{"formula": "Cs3BaCd4B3S11", "sg": "Cmce", "xc": "ML-r2SCAN+rVV10 and r2SCAN", "strongest infrared line [cm-1]": 827}
{"formula": "cubic Rb3SbO3", "sg": "I-43m", "xc": "ML-r2SCAN meta-GGA", "strongest infrared line [cm-1]": 593}
{"formula": "orthorhombic YAu3S3", "sg": "Pccm", "xc": "ML-r2SCAN+rVV10 and r2SCAN", "strongest infrared line [cm-1]": 270}
{"formula": "tetragonal ordered BeTe0.5Se0.5", "sg": "P-4m2", "xc": "ML-r2SCAN meta-GGA", "strongest infrared line [cm-1]": 461}
{"formula": "K4BaF6", "sg": "R-3c", "xc": "ML-r2SCAN meta-GGA", "strongest infrared line [cm-1]": 205}
{"formula": "orthorhombic Sr29La2O32", "sg": "Cmmm", "xc": "ML-r2SCAN and HSE06", "strongest infrared line [cm-1]": 185}
{"formula": "AgCuLu2Se4", "sg": "I-42m", "xc": "ML-r2SCAN meta-GGA", "strongest infrared line [cm-1]": 155}
{"formula": "InGa2Se3S", "sg": "Cc", "xc": "ML-r2SCAN meta-GGA", "strongest infrared line [cm-1]": 276}
{"formula": "monoclinic K5Zr2F13", "sg": "C2/m", "xc": "ML-r2SCAN meta-GGA", "strongest infrared line [cm-1]": 450}
{"formula": "rhombohedral LaH2Br", "sg": "R-3m", "xc": "ML-r2SCAN+rVV10 and r2SCAN", "strongest infrared line [cm-1]": 648}
{"formula": "orthorhombic Ag2HgSBr2", "sg": "Cmc2_1", "xc": "ML-r2SCAN+rVV10 and r2SCAN", "strongest infrared line [cm-1]": 292}
{"formula": "Ba12Mn3CuRu8O36", "sg": "C2/c", "xc": "ML-r2SCAN and HSE06", "strongest infrared line [cm-1]": 502}
{"formula": "Li2P2S6", "sg": "P21/m", "xc": "ML-r2SCAN meta-GGA", "strongest infrared line [cm-1]": 566}
{"formula": "trigonal ordered WS0.5Se1.5", "sg": "P3m1", "xc": "ML-r2SCAN+rVV10 and r2SCAN", "strongest infrared line [cm-1]": 281}
{"formula": "orthorhombic Bi2HfS5", "sg": "Cmcm", "xc": "ML-r2SCAN+rVV10 and r2SCAN", "strongest infrared line [cm-1]": 140}
{"formula": "orthorhombic YScZrO5", "sg": "Cmc2_1", "xc": "ML-r2SCAN meta-GGA", "strongest infrared line [cm-1]": 382}